Estimated by a model fitted to DFT

## zinc blende GaAs (F-43m), H–K defect pair (H_i–K_Ga)
ML-predicted hybrid DFT (HSE06) results
binding energy (positive if they attract) (K_Ga(0) + H_i(+1) → K_Ga–H_i(+1)): 0.87 eV

## wurtzite GaN (P6_3mc), N–F defect pair (N_i–F_i)
ML-estimated hybrid DFT (HSE06) results
remark: shallow levels aren't counted
transition level above valence band (-1/-2): 3.03 eV

## zinc blende SiC, Cr–O defect pair (Cr_i–O_Si)
ML-estimated hybrid DFT (HSE06) results
binding energy (positive if they attract) (between neutral defects): 2.19 eV

## anatase TiO2 (I4_1/amd), Na–Li defect pair (Na_i–Li_i)
ML-predicted hybrid DFT (HSE06) results
binding energy (positive if they attract) (Fermi level at the conduction band's bottom): -0.02 eV

## β-Si3N4, Y–C defect pair (Y_Si–C_N)
estimated hybrid DFT (HSE06) results
remark: shallow levels aren't counted
transition level below conduction band (0/-1): 3.54 eV

## 2H-WSe2, Nb–Hf defect pair (Nb_W–Hf_W)
ML-hybrid DFT (HSE06) results
binding energy (positive if they attract) (Hf_W(-2) + Nb_W(-1) → Hf_W–Nb_W(-3)): -0.99 eV

## hexagonal La2O3, Li–As defect pair (Li_i–As_La)
ML-hybrid DFT (HSE06) results
remark: shallow levels aren't counted
transition level above valence band (+3/+1): 2.51 eV

## 2H-AlN, Si–Mn defect pair (Si_Al–Mn_Al)
ML-hybrid DFT (HSE06) results
binding energy (positive if they attract) (Mn_Al(-1) + Si_Al(+1) → Mn_Al–Si_Al(0)): 0.67 eV

## beta-Ga2O3 (C2/m), interstitial Cu next to interstitial F
surrogate hybrid DFT (HSE06) results
remark: shallow levels aren't counted
transition level above valence band (+2/+1): 0.56 eV

## rutile SnO2, I–Ga defect pair (I_O–Ga_Sn)
surrogate hybrid DFT (HSE06) results
binding energy (positive if they attract) (Ga_Sn(-1) + I_O(+1) → Ga_Sn–I_O(0)): 1.19 eV

## InGaZnO4 (P2/m), vacancy–Fe defect pair (V_Zn–Fe_Zn), ordered alloy
ML-hybrid DFT (HSE06) results
remark: shallow levels aren't counted
transition level above valence band (0/-1): 0.95 eV

## theta-Al2O3 (C2/m), Si–B defect pair (Si_Al–B_Al)
surrogate hybrid DFT (HSE06) results
binding energy (positive if they attract) (B_Al(0) + Si_Al(+1) → B_Al–Si_Al(+1)): 0.07 eV

## zinc blende Si0.5Ge0.5, Fe–Cu defect pair (Fe_i–Cu_i), ordered alloy
ML-hybrid DFT (HSE06) results
binding energy (positive if they attract) (Cu_i(+1) + Fe_i(+1) → Cu_i–Fe_i(+2)): -0.01 eV

## MgO (Fm-3m), Y–C defect pair (Y_Mg–C_Mg)
surrogate hybrid DFT (HSE06) results
binding energy (positive if they attract) (C_Mg(-1) + Y_Mg(+1) → C_Mg–Y_Mg(0)): 1.18 eV

## cubic BAs (F-43m), Cd on B's site next to interstitial F
estimated hybrid DFT (HSE06) results
remark: shallow levels aren't counted
transition level above valence band (-1/-2): 1.14 eV

## rhombohedral LaAlO3 (R-3c), Y–Si defect pair (Y_La–Si_Al)
ML-predicted hybrid DFT (HSE06) results
binding energy (positive if they attract) (Fermi level at the valence band's top): -0.1 eV

## ZnTe (F-43m), Se migration by the vacancy mechanism, zinc-blende, on Te's site, paired with a vacancy of Te, charge -2
ML-predicted DFT (r2SCAN) results
migration barrier: 2.26 eV

## o-HfO2 (Pca2_1), Li–In defect pair (Li_i–In_Hf)
ML-estimated hybrid DFT (HSE06) results
binding energy (positive if they attract) (In_Hf(-1) + Li_i(+1) → In_Hf–Li_i(0)): 0.43 eV

## cubic Sc2O3 (Ia-3), Mg on Sc's site next to Y on Sc's site
ML-predicted hybrid DFT (HSE06) results
remark: shallow levels aren't counted
transition level below conduction band (0/-1): 4.95 eV

## zinc-blende InP (F-43m), vacancy of In next to interstitial Na
ML-hybrid DFT (HSE06) results
binding energy (positive if they attract) (v_In(-3) + Na_i(+1) → v_In–Na_i(-2)): 1.56 eV

## cubic CdTe, Y–Cu defect pair (Y_Cd–Cu_Cd)
ML-predicted hybrid DFT (HSE06) results
binding energy (positive if they attract) (between neutral defects): 1.59 eV

## fluorite CaF2, W–O defect pair (W_Ca–O_F)
estimated hybrid DFT (HSE06) results
remark: shallow levels aren't counted
transition level above valence band (0/-1): 7.38 eV

## 2H-MoS2 (P6_3/mmc), Cl–Br defect pair (Cl_S–Br_S)
surrogate hybrid DFT (HSE06) results
remark: shallow levels aren't counted
transition level above valence band (+2/+1): 0.58 eV

## bixbyite In2O3 (Ia-3), Ba on In's site next to Zn on In's site
ML-predicted hybrid DFT (HSE06) results
remark: shallow levels aren't counted
transition level above valence band (0/-1): 1.26 eV

## diamond cubic Si (Fd-3m), Pd on Si's site next to Ti on Si's site
ML-predicted hybrid DFT (HSE06) results
remark: shallow levels aren't counted
transition level below conduction band (+1/0): 0.83 eV

## low quartz (SiO2), K–Ag defect pair (K_i–Ag_Si)
estimated hybrid DFT (HSE06) results
binding energy (positive if they attract) (between neutral defects): 7.9 eV

## zinc-blende GaP (F-43m), Ge on Ga's site next to interstitial K
estimated hybrid DFT (HSE06) results
remark: shallow levels aren't counted
transition level below conduction band (+2/0): 0.17 eV

## CuAu-I ordered InGaAs2 (P-4m2), F on As's site next to Ge on Ga's site, an ordered alloy
estimated hybrid DFT (HSE06) results
binding energy (positive if they attract) (Fermi level at mid-gap): 0.14 eV

## cubic GaSb, Te–Sr defect pair (Te_Sb–Sr_Ga)
estimated hybrid DFT (HSE06) results
binding energy (positive if they attract) (between neutral defects): 1.3 eV

## Cu2O (Pn-3m), Sr–Be defect pair (Sr_Cu–Be_Cu)
surrogate hybrid DFT (HSE06) results
binding energy (positive if they attract) (between neutral defects): 1.2 eV

## BN (F-43m), Be on B's site next to Re on B's site
ML-estimated hybrid DFT (HSE06) results
binding energy (positive if they attract) (between neutral defects): 4.84 eV

## cubic Y2O3, Cl–Si defect pair (Cl_i–Si_Y)
ML-hybrid DFT (HSE06) results
binding energy (positive if they attract) (Si_Y(+2) + Cl_i(+2) → Si_Y–Cl_i(+4)): 0.17 eV